Surrogate-model predictions

surrogate r2SCAN+rVV10 gives F-43m AlSb(111)B with a R-3c Ga2O3(0001) overlayer a work of separation (WoS) of 1.82 J/m².
surrogate r2SCAN+rVV10 gives Im-3m V(100) on Imma Zn2SnO4(010) [spinel (110)] (remark: this method failed a lab check: work of separation) a work of separation (WoS) of 4.24 J/m².